Estimates, from a fitted model

For each compound: ML-estimated refractive index n; ML-estimated bulk modulus K [GPa]
Ba3V2Li6O11: 1.87 68
CsEu<sub>3</sub>BiTe<sub>5</sub>: 3.04 28.1
Cd<sub>2</sub>O<sub>12</sub>Rb<sub>2</sub>S<sub>0.6</sub>Se<sub>2.4</sub>: 1.63 35.9
Rb<sub>2</sub>Mg(SiO<sub>3</sub>)<sub>2</sub>: 1.58 65
Rb2Cr3Ni2O12 [P213]: 1.95 37.4
Na<sub>5</sub>HfSb<sub>3</sub>: 3.23 25.4
NH<sub>4</sub>HgBr<sub>3</sub>: 1.90 14.8
CdSe3Ti: 3.39 53